Machine-learning estimates, not calculations

β-Ga2O3 [C2/m], Cl on O's site next to Nb on Ga's site by ML-HSE06 (remark: shallow levels aren't counted) → E(3+/2+) - E_VBM 2.39 eV
HfZrO4 [Pc], As on O's site next to La on Hf's site, an ordered alloy by ML-estimated HSE06 (remark: shallow levels aren't counted) → E(0/2-) - E_VBM 2.83 eV
tungstenite (S2W) [P6_3/mmc], Ta-on-W substitution paired with an Y-on-W substitution (Ta(W)–Y(W)) by estimated HSE06 (remark: shallow levels aren't counted) → E(0/-) - E_VBM 0.21 eV
cubic CaF2, Sc-on-Ca substitution paired with a Sc-on-Ca substitution (Sc(Ca)–Sc(Ca)) by estimated HSE06 (remark: shallow levels aren't counted) → E(0/-) - E_VBM 8.97 eV
4H-SiC [P63mc], Pt on C's site next to a vacancy of Si by ML-HSE06 (remark: shallow levels aren't counted) → E(0/-) - E_VBM 2.02 eV
α-Al2O3 [R-3c], Sr-on-Al substitution paired with a W-on-Al substitution (Sr(Al)–W(Al)) by ML-HSE06 (remark: shallow levels aren't counted) → E(-/2-) - E_VBM 6.95 eV
m-O2Zr, Ba-on-Zr substitution paired with a Ca-on-Zr substitution (Ba(Zr)–Ca(Zr)) by estimated HSE06 (remark: shallow levels aren't counted) → E(0/2-) - E_VBM 1.53 eV
AsGa, Cl-on-As substitution paired with interstitial Cl (Cl(As)–Cl(i)) by estimated HSE06 (remark: shallow levels aren't counted) → E(+/-) - E_VBM 1.27 eV
zinc-blende SiGe [F-43m], Sn on Ge's site next to a vacancy of Si, an ordered alloy by estimated HSE06 (remark: shallow levels aren't counted) → E(-/2-) - E_VBM 0.81 eV
rutile O2Ti [P4_2/mnm], Te-on-O substitution paired with interstitial Na (Te(O)–Na(i)) by surrogate HSE06 (remark: shallow levels aren't counted) → E(7+/5+) - E_VBM 0.76 eV
HfO2 [Pca21], Li on Hf's site next to W on Hf's site by estimated HSE06 (remark: shallow levels aren't counted) → E(6-/7-) - E_VBM 5.68 eV
Si, Sr at a substitutional site paired with interstitial Fe (Sr(Si)–Fe(i)) by surrogate HSE06 (remark: shallow levels aren't counted) → E(+/0) - E_VBM 0.56 eV
ceria (CeO2), Y-on-Ce substitution paired with an Y-on-Ce substitution (Y(Ce)–Y(Ce)) by surrogate HSE06 (remark: shallow levels aren't counted) → E(0/2-) - E_VBM 1.03 eV
cubic Sc2O3 [Ia-3], Mo on Sc's site next to interstitial N by estimated HSE06 (remark: shallow levels aren't counted) → E(5+/4+) - E_VBM 0.73 eV
MgO [Fm-3m], Cd on Mg's site next to Te on O's site by ML-HSE06 (remark: shallow levels aren't counted) → E(3+/2+) - E_VBM 0.61 eV
OZn, Na-on-Zn substitution paired with interstitial Cr (Na(Zn)–Cr(i)) by surrogate HSE06 (remark: shallow levels aren't counted) → E(+/0) - E_VBM 2.07 eV
tetragonal O3SrTi [I4/mcm], Mo-on-Sr substitution paired with interstitial Be (Mo(Sr)–Be(i)) by ML-HSE06 (remark: shallow levels aren't counted) → E(+/0) - E_VBM 3.35 eV
α-quartz SiO2 [P3221], Na on Si's site next to Zr on Si's site by ML-predicted HSE06 (remark: shallow levels aren't counted) → E(2-/3-) - E_VBM 4.25 eV
wurtzite GaN [P63mc], Ba on Ga's site next to interstitial Be by estimated HSE06 (remark: shallow levels aren't counted) → E(2+/+) - E_VBM 0.19 eV
diamond-cubic Ge [Fd-3m], Ni on Ge's site next to interstitial Fe by ML-estimated HSE06 (remark: shallow levels aren't counted) → E(+/-) - E_VBM 0.18 eV
cubic C [Fd-3m], O at a substitutional site paired with a C self-interstitial (O(C)–C(i)) by estimated HSE06 (remark: shallow levels aren't counted) → E(-/2-) - E_VBM 5.13 eV
GaP, In-on-Ga substitution paired with a P vacancy (In(Ga)–V(P)) by estimated HSE06 (remark: shallow levels aren't counted) → E(-/2-) - E_VBM 2.01 eV
CuAu-I ordered As2GaIn, Ba-on-Ga substitution paired with a Sr-on-In substitution (Ba(Ga)–Sr(In)), chemically ordered alloy by surrogate HSE06 (remark: shallow levels aren't counted) → E(0/-) - E_VBM 0.51 eV